Estimates, from a fitted model

# ML-estimated electronic permittivity; ML-estimated thermal conductivity κ [W/(m K)]
SbBr5 = 4.46 0.79
Cs3Rb3Er2Br12 = 2.71 0.50
Sn4BF13 = 2.53 0.90
BaS0.9O0.1 = 4.41 2.19
Mn3Cr2GeMo2O16 = 4.67 2.88
TeSe2 = 14.0 1.59
Hf3Ge4Sb4Te16 = 27.8 0.67
RbTiBrCl4 = 3.41 0.61
S2CoSb = 14.5 3.49
HfS1.94Se0.06 = 7.1 6.0
cubic Pb0.67Ge0.33Se [Fm-3m] = 23.8 1.23
La0.55In0.45N = 8.0 4.35
Mg0.95Co0.05O = 3.00 15.4
Rb2Ca3Se5Cl2O14 = 2.93 1.38
FeBr3O9 = 4.04 2.47
Al0.64In0.104La0.026Ga0.23N = 4.63 9.4
Ca2MgSbN [P21/m] = 8.6 2.85
Fe3Co2P6S20 = 6.6 2.71
As2FeS6 = 9.0 3.76
triclinic CuWSe0.4S3.6 [P-1] = 8.6 2.55
Y0.55VBi0.45O4 = 4.81 2.38
MoBr2 = 4.67 1.74
KCl0.88Br0.12 = 2.22 3.55
NdPd3O4 = 8.9 5.6
C0.9Ge0.1 = 6.1 289
Cr2CdTe4 = 10.4 2.19
TlHg2AlTe4 = 11.2 0.409
SmH1.5F1.5 = 3.69 3.68
CuIn0.75Ga0.25Te2 = 9.7 3.13
Al0.9In0.1N = 4.34 18.9
SrLaScO4 = 4.15 2.40
SiAs2O7 = 3.02 9.0